## Ga3Sr2Si [C2/m, no. 12]
ML-DFT-r2SCAN results
K0: 50.9 GPa

## Fe2Na4Rb2O5(001) surface [C2/m, no. 12], from the bulk band edges
ML-r²SCAN+U results
IP: 1.85 eV

## UNiGa5 [P4/mmm], (102) surface
an ML model of the study of adsorption in HSE06+D4 (starting from r²SCAN+rVV10's structures) results
CO adsorption energy (HSE06+D4): -1.42 eV

## Ba2In4Sn7Rh7 [Cmme]
ML-DFT-r2SCAN results
predicted band gap Eg: 0.00 eV